# Approximate values from a learned model for possibly hypothetical materials

[ML-r2SCAN shifted to the HSE06 gap] CrCa₃N₃ [Cmcm, No. 63]: zero-frequency electronic refractive index = 2.67
[ML-r2SCAN+rVV10 shifted to the HSE06 gap] C₁₄H₁₄AgN₅O₂ [P2/c, No. 13]: zero-frequency electronic refractive index = 1.86
[ML-r2SCAN+rVV10 shifted to the HSE06 gap] B₁₆Se₁₅S [Cm, No. 8]: zero-frequency electronic refractive index = 2.57
[ML-r2SCAN shifted to the HSE06 gap] WV2O8 [Pnma]: zero-frequency electronic refractive index = 2.24
[ML-r2SCAN+rVV10 shifted to the HSE06 gap] Ac2MgZrTe6 [R3m]: zero-frequency electronic refractive index = 3.11
[ML-r2SCAN+rVV10 shifted to the HSE06 gap] C₁₈H₁₂N₂FeO₄ [C2/m, No. 12]: zero-frequency electronic refractive index = 1.85
[ML-r2SCAN+U shifted to the HSE06 gap] TaCu₅O₆ [C2/c, No. 15]: zero-frequency electronic refractive index = 2.33
[ML-r2SCAN shifted to the HSE06 gap] Zn₂MgN₂ [C2/m, No. 12]: zero-frequency electronic refractive index = 2.53
[ML-r2SCAN+rVV10 shifted to the HSE06 gap] C8H12ClNO6 [P-1]: zero-frequency electronic refractive index = 1.67
[ML-r2SCAN shifted to the HSE06 gap] GePuCeO₆ [P-31c, No. 163]: zero-frequency electronic refractive index = 2.22
[ML-r2SCAN shifted to the HSE06 gap] Ni₅Ba₂F₁₄ [C2/c, No. 15]: zero-frequency electronic refractive index = 1.555
[ML-r2SCAN+rVV10 shifted to the HSE06 gap] GaAlS2 [P-6m2]: zero-frequency electronic refractive index = 2.43
[ML-r2SCAN shifted to the HSE06 gap] Na3Mg2SbO6 [C2/m]: zero-frequency electronic refractive index = 1.71
[ML-r2SCAN+U shifted to the HSE06 gap] TiCoO₄ [P2₁/c, No. 14]: zero-frequency electronic refractive index = 3.00
[ML-r2SCAN shifted to the HSE06 gap] Sn₂In₄Al₆Ca₄O₂₃ [P-1, No. 2]: zero-frequency electronic refractive index = 1.78
[ML-r2SCAN shifted to the HSE06 gap + SOC] AlBi₃S₆ [Cmc2₁, No. 36]: zero-frequency electronic refractive index = 3.46
[ML-r2SCAN shifted to the HSE06 gap] K2Ga2SnO6 [Pc]: zero-frequency electronic refractive index = 1.69
[ML-r2SCAN shifted to the HSE06 gap] NpCaCs₃Cl₈F₈ [C2/m, No. 12]: zero-frequency electronic refractive index = 1.72
[ML-r2SCAN shifted to the HSE06 gap] HgCd₂Zn₂Ca₄P₆ [P-4m2, No. 115]: zero-frequency electronic refractive index = 3.10
[ML-r2SCAN+rVV10 shifted to the HSE06 gap] GeSe₂O₈ [C2/c, No. 15]: zero-frequency electronic refractive index = 1.73
[ML-r2SCAN+rVV10 shifted to the HSE06 gap] K2As4S7 [C2/c]: zero-frequency electronic refractive index = 2.49
[ML-r2SCAN shifted to the HSE06 gap] Sr3Be6In4Ga2O18 [P-1]: zero-frequency electronic refractive index = 1.83
[ML-r2SCAN+rVV10 shifted to the HSE06 gap] Tl2O2BrF [Pmm2]: zero-frequency electronic refractive index = 2.21
[ML-r2SCAN+rVV10 shifted to the HSE06 gap] Ge12H12Cu3N8 [P-1]: zero-frequency electronic refractive index = 2.28
[ML-r2SCAN shifted to the HSE06 gap] Y2Se3O12 [C2/c]: zero-frequency electronic refractive index = 1.72
[ML-r2SCAN+U shifted to the HSE06 gap] Y₂PO₅ [C2/c, No. 15]: zero-frequency electronic refractive index = 1.82
[ML-r2SCAN+rVV10 shifted to the HSE06 gap] C₄H₉N₃O₆ [P1, No. 1]: zero-frequency electronic refractive index = 1.60
[ML-r2SCAN+rVV10 shifted to the HSE06 gap] Cu₄Sr₃GeBr₄Cl₁₂ [P2₁, No. 4]: zero-frequency electronic refractive index = 1.94
[ML-r2SCAN shifted to the HSE06 gap] Bi₁₀Cu₅Y₄B₆O₃₅ [P-1, No. 2]: zero-frequency electronic refractive index = 2.07
[ML-r2SCAN+U shifted to the HSE06 gap] CoFr₂F₆ [Fm-3m, No. 225]: zero-frequency electronic refractive index = 1.60
[ML-r2SCAN+U shifted to the HSE06 gap] Fe₂Ta₂PaAsO₁₂ [R3, No. 146]: zero-frequency electronic refractive index = 2.21
[ML-r2SCAN+rVV10 shifted to the HSE06 gap] C₁₀H₁₈N₈ZnS₂ [P-1, No. 2]: zero-frequency electronic refractive index = 1.72